{"formula": "La₃HfMg₈Bi₆", "sg": "C2/m", "xc": "ML-r2SCAN meta-GGA", "hyperbolic spectral bandwidth Δ(ħω) [eV]": 0.000}
{"formula": "Sc₂SiS", "sg": "Cmcm", "xc": "ML-r2SCAN meta-GGA", "hyperbolic spectral bandwidth Δ(ħω) [eV]": 0.000}
{"formula": "Y₃PdPt₂Ag₃", "sg": "P6̄2m", "xc": "ML-r2SCAN meta-GGA", "hyperbolic spectral bandwidth Δ(ħω) [eV]": 0.000}
{"formula": "La₃CuZn₃", "sg": "C2/m", "xc": "ML-r2SCAN meta-GGA", "hyperbolic spectral bandwidth Δ(ħω) [eV]": 0.000}